Compound & Space group & Theory & Minimum phonon thermal conductivity [W/mK] \\
\hline
triclinic FeSiCl$_{6}$ & P$\bar{1}$ & ML-r2SCAN+U & 0.477 \\